Machine-learning estimates, not calculations

Crystal  Theory  Remark  Work of separation [J m-2]
hexagonal RhTe (10-10) on top of tetragonal SrHCl (001)  ML-r2SCAN+rVV10  this method failed a lab check: work of separation  0.18
cubic NbIr3 (111) on top of hexagonal La10Si8O3 (10-10)  ML-r2SCAN+rVV10  -  3.34
cubic Co2FeSi (100) on top of rhombohedral Ti8C5 (01-12)  ML-r2SCAN+rVV10  -  4.28
monoclinic TaSe3 (10-1) on top of cubic CsBr (110)  ML-r2SCAN+rVV10  this method failed a lab check: work of separation  0.25
rhombohedral perovskite-type LaAlO3 (10−10)–La (111) interface  ML-r2SCAN+rVV10  this method failed a lab check: a work of adhesion's change between two substrates  1.57
Rh(111) on B-ended ReB2(0001) (rhenium diboride structure)  ML-r2SCAN+rVV10  this method has passed no lab check, and failed one on pairs that react  4.05
delafossite-type PtCoO2 (11−20)–Pt (111) interface  ML-r2SCAN+rVV10  this method has passed no lab check, and failed one on pairs that react  2.46
Ce(001) on ScPO4(100) (zircon structure)  ML-r2SCAN+rVV10  this method failed a lab check: a work of adhesion's change between two substrates  1.17
monazite-type LaPO4 (001)–Au (001) interface  ML-r2SCAN+rVV10  this method failed a lab check: a work of adhesion's change between two substrates  0.67
cubic NiAl (110) on top of tetragonal YB4 (100)  ML-r2SCAN+rVV10  -  2.15
Fm-3m Al(100) on Pna21 CdP2(100)  ML-r2SCAN+rVV10  this method failed a lab check: work of separation  0.86
Pm-3m NdB6(111) on R-3 La4Ti3O12(0001)  ML-r2SCAN+rVV10  this method failed a lab check: work of separation  1.48
hexagonal MgB2 (10-10) on top of cubic Mg2Ge (110)  ML-r2SCAN+rVV10  this method failed a lab check: work of separation  2.5
TaN (10-10) (P-6m2) on top of hexagonal Nb2AlC (0001)  ML-r2SCAN+rVV10  -  4.1
trigonal PtSe2 (0001) on top of hexagonal ZnO (0001)A  ML-r2SCAN+rVV10  this method failed a lab check: work of separation  0.67
monoclinic Te2O5 (001) on top of trigonal CaMg2Bi2 (0001)  ML-r2SCAN+rVV10  -  1